Estimates, from a fitted model

Columns: ML-estimated band gap [electron-volts]; ML-estimated highest optical phonon frequency [cm⁻¹]; ML-estimated electronic dielectric constant; ML-estimated melting point [K]; ML-estimated formation enthalpy [eV/atom]
Ba₂Si₀.₇₅Ge₀.₂₅ = 0.58 210 16.6 1195 -0.43
La₄Te₃O₄ = 1.52 430 7.8 1863 -2.91
Ga₄(B₂O₆)₃ = 5.75 1400 2.87 1199 -2.35
zinc telluride (Zn₆Te₇) = 2.22 180 7.5 1473 -0.59
Ca₂O₅Te = 4.32 770 3.40 1994 -2.49
Cd3PS4I = 2.67 480 5.9 1076 -0.60
P₀.₀₆V₂.₉₄O₆N = 1.67 1200 5.0 1309 -2.17
K₂Pr₂Sb₂S₉ = 2.05 370 5.9 1078 -1.25
rubidium sodium fluoride (RbNaF₂) = 10.22 250 1.89 1042 -2.92
rhodium selenide (Rh₂Se₃) = 0.53 280 23.1 1376 -0.46
Sr₂GeS₄ = 3.11 420 4.71 1500 -1.64
Br₀.₀₅I₀.₉₅ = 1.20 200 7.3 375 -0.04
Pb0.5Hg0.5PS3 = 2.28 580 6.9 888 -0.38
MgMn₃SO₁₀ = 2.13 1000 3.96 1223 -1.97
tetragonal cesium europium strontium chloride (CsEu₀.₃Sr₀.₇Cl₃) (P4/mbm) = 3.56 250 2.49 1098 -2.60
LuTa₂VIn₂O₁₂ = 3.54 870 4.53 1715 -2.78
BaCaAs₂O₇ = 4.87 950 3.03 1457 -2.39
Sr₆Eu₃Sb₃Cl₂O₂₅ = 2.82 910 3.33 1490 -2.48
FeH₉N₃Br₃ = 2.68 2600 3.16 507 -0.55
europium sulfide (Eu₂S₃) = 1.69 280 7.9 1834 -2.18
triclinic BaIn₂SiS₆ (P1) = 3.12 540 5.3 1336 -1.18
cesium cadmium ruthenium iodide (Cs₂CdRuI₈) = 1.50 200 4.44 680 -0.83
gallium copper selenide (Ga₁.₂Cu₀.₄Se₂.₆) = 1.57 270 7.5 1157 -0.62
Ba₀.₁₃Ge₀.₈₇Se = 1.30 240 12.1 922 -0.51
CsZn4Ga5Se12 = 2.51 290 5.9 1306 -0.87
Sr₅In₄Te₄S₇ = 2.12 350 5.6 1226 -1.46
Fe2ZnH2P2O10 = 2.45 2100 3.50 1118 -1.97
Eu₃Zn₉As₂P₆ = 1.14 300 11.6 1478 -0.75
Lu(YS2)3 = 2.39 350 6.1 1831 -2.36
silver aluminum indium telluride (AgAl₀.₉₉In₀.₀₁Te₂) = 2.20 320 7.0 1106 -0.44
RuSi0.1Ge0.9 = 0.22 360 27.3 1724 -0.38
CsLuAs4O12 = 4.63 990 2.85 1307 -1.96